Surrogate-model predictions

Within ML-estimated r2SCAN+rVV10, the Ti3InN (100)/Ti2GaC (0001) interface is found to have a work of separation of 3.64 J m⁻².

P4/nmm HfSiS(001) on Pm-3m CoGa(110) was studied in ML-estimated r2SCAN+rVV10, where its work of separation equals 0.89 J m⁻².

Within ML-estimated r2SCAN+rVV10, the Li (100)/BaS (100) interface (remark: this method failed a lab check: work of separation) is found to have a work of separation of 0.55 J m⁻².

Within ML-estimated r2SCAN+rVV10, the LaPt2 (110)/ThTe (110) interface is found to have a work of separation of 2.72 J m⁻².

Within ML-estimated r2SCAN+rVV10, the PdSb2 (100)/NaScO2 (10-14) interface (remark: this method failed a lab check: work of separation) is found to have a work of separation of 0.43 J m⁻².

the CoPt (001)/CoSn2 (100) interface was studied in ML-estimated r2SCAN+rVV10, where its work of separation equals 3 J m⁻².

the interface between Ca (001) and B-ended TaB2 (0001) was studied in ML-estimated r2SCAN+rVV10 (remark: this method has passed no lab check, and failed one on pairs that react), where its work of separation equals 2.93 J m⁻².

the ZrTe2 (0001)/NaLuS2 (0001) interface was studied in ML-estimated r2SCAN+rVV10 (remark: this method failed a lab check: work of separation), where its work of separation equals 0.39 J m⁻².

Within ML-estimated r2SCAN+rVV10, the Ti3AlC (110)/Ni3P (100) interface is found to have a work of separation of 4.89 J m⁻².

the NbAu2 (10-10)/CaGe2O5 (010) interface was studied in ML-estimated r2SCAN+rVV10 (remark: this method failed a lab check: work of separation), where its work of separation equals 2.36 J m⁻².

Within ML-estimated r2SCAN+rVV10, the CuSe2 (010)/Mo (100) interface is found to have a work of separation of 3.95 J m⁻².

the WC (11-20)/hexagonal NbN (10-10) interface was studied in ML-estimated r2SCAN+rVV10, where its work of separation equals 3.32 J m⁻².

the fcc Co (100)/Pd (100) interface was studied in ML-estimated r2SCAN+rVV10, where its work of separation equals 3.94 J m⁻².

the HfGeTe4 (010)/tetragonal BaTiO3 (110) interface was studied in ML-estimated r2SCAN+rVV10, where its work of separation equals 0.4 J m⁻².

the Pd7Se2 (10-1)/Ba2HfS4 (001) interface was studied in ML-estimated r2SCAN+rVV10 (remark: this method failed a lab check: work of separation), where its work of separation equals 1.1 J m⁻².

the InBi (001)/TiN (100) interface was studied in ML-estimated r2SCAN+rVV10, where its work of separation equals 0.7 J m⁻².

Within ML-estimated r2SCAN+rVV10, the PrMg2 (111)/MgSiAs2 (100) interface (remark: this method failed a lab check: work of separation) is found to have a work of separation of 2.13 J m⁻².

the YIr2 (111)/V5Si3 (101) interface was studied in ML-estimated r2SCAN+rVV10, where its work of separation equals 4.41 J m⁻².

Within ML-estimated r2SCAN+rVV10, the ScSe (100)/Na (110) interface is found to have a work of separation of 0.49 J m⁻².

Within ML-estimated r2SCAN+rVV10, Pmmn RuB2(100) on I4/mmm In(001) is found to have a work of separation of 2.05 J m⁻².

the SrGa2Te4 (010)/BAs (111)B interface was studied in ML-estimated r2SCAN+rVV10, where its work of separation equals 0.63 J m⁻².

the MoP (10-11)/W2C (101) interface was studied in ML-estimated r2SCAN+rVV10, where its work of separation equals 4.19 J m⁻².

the Nb (110)/NdTe (100) interface was studied in ML-estimated r2SCAN+rVV10, where its work of separation equals 2.03 J m⁻².

P6322 Ni3N(0001) on R3m InSe(0001) was studied in ML-estimated r2SCAN+rVV10 (remark: this method failed a lab check: work of separation), where its work of separation equals 1.25 J m⁻².